Surrogate-model predictions

wurtzite GaN, (K_i–F_N) defect complex
functional: ML-predicted HSE06
binding energy (positive if they attract) (F_N(0) + K_i(+1) → F_N–K_i(+1)): 0.47 eV

3C-SiC, complex formed by an interstitial vanadium atom and a Bi dopant on a Si site
functional: surrogate HSE06
binding energy (positive if they attract) (Bi_Si(+1) + vanadium_i(+1) → Bi_Si–vanadium_i(+2)): -0.25 eV